Estimated by a model fitted to DFT

Crystal & Space group & Case & Method & Migration barrier [eV] \\
\hline
zinc telluride (ZnTe) & - & vacancy-assisted diffusion of substitutional silicon on zinc sites, q=0 & ML-predicted r²SCAN & 1.84 \\
gallium(III) antimonide (GaSb) & - & ruthenium diffusing interstitially, q=+2 & estimated HSE06 & 1.07 \\
tungsten(IV) selenide (WSe$_{2}$) & P6$_{3}$/mmc, #194 & bromine diffusing interstitially, bulk 2H, q=+1 & surrogate r²SCAN & 1.25 \\
boron nitride (BN) & F-43m, #216 & vacancy-assisted diffusion of substitutional chlorine on nitrogen sites, zinc-blende, q=+3 & surrogate r²SCAN & 6.84 \\
CdTe & F-43m & Hf migration by the interstitial mechanism, zinc-blende, charge 0 & ML-HSE06 & 0.99 \\
tin(II) oxide (SnO) & P4/nmm, #129 & bromine diffusing interstitially, tetragonal, q=+1 & surrogate r²SCAN & 0.5 \\
tin(IV) oxide (SnO$_{2}$) & P4$_{2}$/mnm, #136 & iodine diffusing interstitially, rutile, q=-1 & ML-r²SCAN & 0.69 \\
germanium (Ge) & - & silicon diffusing interstitially, q=+2 & ML-r²SCAN & 1.04 \\
zinc(II) sulfide (ZnS) & F-43m, #216 & vacancy-assisted diffusion of substitutional iodine on sulfur sites, zinc-blende, q=+1 & estimated HSE06 & 2.82 \\
carborundum (SiC) & F-43m, #216 & vacancy-assisted diffusion of substitutional niobium on carbon sites, 3C, q=0 & ML-estimated r²SCAN & 5.25 \\
AlAs & F-43m & Sn migration by the interstitial mechanism, zinc-blende, charge 0 & ML-predicted r²SCAN & 1.01 \\
zirconium oxide (ZrO$_{2}$) & P2$_{1}$/c, #14 & cobalt diffusing interstitially, monoclinic, q=0 & surrogate r²SCAN & 2.09 \\
germanium oxide (GeO$_{2}$) & P3$_{1}$21, #152 & carbon diffusing interstitially, α-quartz, q=-2 & surrogate HSE06 & 1.83 \\
Y2O3 & Ia-3 & As migration by the vacancy mechanism, bixbyite, on O's site, paired with a vacancy of O, charge +1 & ML-HSE06 & 2.22 \\
zinc monoselenide (ZnSe) & - & vacancy-assisted diffusion of substitutional phosphorus on selenium sites, q=+1 & ML-predicted r²SCAN & 1.73 \\
aluminium oxide (Al$_{2}$O$_{3}$) & C2/m, #12 & carbon diffusing interstitially, θ-phase, q=+4 & estimated HSE06 & 1.73 \\